Estimates for ideal, clean interfaces

Compound & Functional & Remark & Work of separation [J/m²] \\
\hline
B2 TmTl(100)/hexagonal PtSb(10$\bar{1}$1) & surrogate r2SCAN+rVV10 & - & 3.4 \\
Hf(0001) on a Ni$_2$Si(100) (Co2Si type) substrate & surrogate r2SCAN+rVV10 & this method has passed no lab check, and failed one on pairs that react & 4.3 \\
cubic SrPd$_2$(100)/orthorhombic AgCuS(110) & surrogate r2SCAN+rVV10 & this method failed a lab check: work of separation & 2.4 \\
tetragonal PdHg(101)/rhombohedral Ba$_2$PCl(0001) & surrogate r2SCAN+rVV10 & this method failed a lab check: work of separation & 0.5 \\
P4/mmm FeNi(001) on I-42d CuBS2(101) & surrogate r2SCAN+rVV10 & this method failed a lab check: work of separation & 2.7 \\
trigonal SiTe$_2$(0001)/face-centered cubic Au(111) & surrogate r2SCAN+rVV10 & - & 1 \\
Cmc21 WP2(021) on P63mc MgTe(10-10) & surrogate r2SCAN+rVV10 & this method failed a lab check: work of separation & 0.8 \\
tetragonal TiAl$_3$(001)/cubic HfB$_{12}$(111) & surrogate r2SCAN+rVV10 & - & 5.6 \\
3C-Ag(110)/orthorhombic PdSi(111) & surrogate r2SCAN+rVV10 & - & 2.2 \\
Cmcm ScSi(001) on P-3m1 Sb2Te(0001) & surrogate r2SCAN+rVV10 & - & 0.9 \\
cubic Mo$_3$Si(100)/orthorhombic Pt$_2$Ge$_3$(201) & surrogate r2SCAN+rVV10 & - & 3.5 \\
I4/mcm Nb5Si3(110) on Pm-3m YAg(110) & surrogate r2SCAN+rVV10 & - & 2.9 \\
P42/mnm IrO2(100) on Pnma CaSnO3(100) & surrogate r2SCAN+rVV10 & this method failed a lab check: work of separation & 2.7 \\
W5Si3-type V$_5$Si$_3$(110)/hexagonal MoP(10$\bar{1}$0) & surrogate r2SCAN+rVV10 & - & 4.3 \\
rhombohedral PdCoO$_2$(01$\bar{1}$5)/cubic ZrRh$_3$(111) & surrogate r2SCAN+rVV10 & - & 3.1 \\
hexagonal CuAlO$_2$(10$\bar{1}$0)/orthorhombic Sr$_3$Sn$_2$O$_7$(100) & surrogate r2SCAN+rVV10 & - & 0.6 \\
rhombohedral PdCoO$_2$(01$\bar{1}$2)/hexagonal close-packed Lu(10$\bar{1}$1) & surrogate r2SCAN+rVV10 & - & 4.4 \\
face-centered cubic Au(110)/tetragonal ZnGeAs$_2$(101) & surrogate r2SCAN+rVV10 & this method failed a lab check: work of separation & 1.4 \\
I4/mmm HfH2(112) on Pnma LaScO3(001) & surrogate r2SCAN+rVV10 & this method failed a lab check: work of separation & 2.3 \\
Ibam V6Si5(110) on R-3m RbNdSe2(10-14) & surrogate r2SCAN+rVV10 & this method failed a lab check: work of separation & 1 \\
tetragonal InGaSb$_2$(112) [zincblende (110)]/tetragonal MgF$_2$(100) & surrogate r2SCAN+rVV10 & - & 0.3 \\
cubic Fe(111)/rhombohedral PdCoO$_2$(01$\bar{1}$5) & surrogate r2SCAN+rVV10 & - & 3.6 \\
Fm-3m CoSi2(110) on P6/mmm CoSn(0001) & surrogate r2SCAN+rVV10 & - & 4 \\
Pd(001) on a LaGaO$_3$(120) (orthorhombic perovskite type) substrate & surrogate r2SCAN+rVV10 & this method failed a lab check: a work of adhesion's change between two substrates & 1.4 \\
cubic Cu$_3$TaS$_4$(100)/cubic LiBr(100) & surrogate r2SCAN+rVV10 & - & 0.6 \\
hexagonal Mo$_2$GaC(0001)/monoclinic As$_2$Te$_3$(100) & surrogate r2SCAN+rVV10 & this method failed a lab check: work of separation & 3.2 \\
F-43m NbFeSb(110) on P-3m1 Ge2Sb2Te5(0001) & surrogate r2SCAN+rVV10 & - & 1.2 \\
body-centered cubic Nb(111)/α-GaF$_3$(0001) & surrogate r2SCAN+rVV10 & this method failed a lab check: work of separation & 3 \\
monoclinic Pt$_3$Si(10$\bar{1}$)/tetragonal CoPt(001) & surrogate r2SCAN+rVV10 & - & 3.7 \\
P-3m1 Li2CeP2(0001) on Pnma BaCu2Se2(100) & surrogate r2SCAN+rVV10 & - & 1.2 \\
rhombohedral Ba$_3$As$_2$O$_8$(01$\bar{1}$2)/tetragonal CaHCl(001) & surrogate r2SCAN+rVV10 & - & 0.5 \\
MgCu2-type NdPt$_2$(110)/cubic Cu$_3$NbS$_4$(110) & surrogate r2SCAN+rVV10 & this method failed a lab check: work of separation & 1.8 \\